| formula | symmetry | system | method | remark | ionization energy [eV] |
|---|---|---|---|---|---|
| Hf$_2$TiO$_6$(20$\bar{1}$) surface | Cc, No. 9 | - | ML-r²SCAN+U | - | 7.45 |
| C$_6$H$_8$N$_4$S(10$\bar{1}$1) surface | P6$_3$mc, No. 186 | - | ML-r²SCAN+rVV10 | - | 5.48 |
| Ba3Tc2O8 | R-3m | (10-11) surface | ML-r²SCAN+rVV10 | - | 2.47 |
| NaSbO$_2$(100) surface | Fd$\bar{3}$m, No. 227 | - | ML-DFT-r2SCAN | - | 4.76 |
| TmAg3Bi2Te6(01-13) surface | No. 156 | - | ML-r²SCAN+rVV10 | 4f levels left out | 5.05 |
| Tl$_2$TiS$_3$(001) surface | P2$_1$/m, No. 11 | - | ML-r²SCAN+rVV10 | - | 4.50 |
| CaLaAlMoO6 | Pc | (010) surface | ML-DFT-r2SCAN | - | 4.16 |
| La$_3$InS$_6$(21$\bar{3}$4) surface | R$\bar{3}$, No. 148 | - | ML-DFT-r2SCAN | - | 5.07 |